A fitted model's guesses.

1. a-SiO2/a-HfO2 (oxide layer: 75% Ge + 25% Ca): ML-DFT-r2SCAN (remark: a learned potential made the glass; this method failed a lab check; the HfO2 is largely crystalline) change in threshold voltage -0.295 V
2. triclinic SrCl4 in P-1: ML-DFT-r2SCAN modulus of rigidity (G) 6.1 GPa
3. orthorhombic KSi3As3 in Pbam: ML-DFT-r2SCAN static relative permittivity 10.2
4. Sc4PbS2 in Cmcm, (001) surface: ML-r²SCAN+rVV10 vacuum work function 3.41 eV